Values estimated by a neural network for real and hypothetical materials.

CaGa₄O₇(110)/SnF₄(001) heterostructure | ML-r²SCAN+rVV10 with HSE06 band edges | valence offset (film less substrate) 3.94 eV
amorphous Si37Te63 | ML-DFT-HSE06 (remark: a learned potential made the glass) | estimated gap without tail states 1.80 eV
(103)-oriented KAlSe₂ surface (#140) | ML-DFT-r2SCAN | ionization potential 4.85 eV
Cs2ZrMoO6 (Fm-3m), (211) surface | ML-DFT-r2SCAN | ionization potential 5.18 eV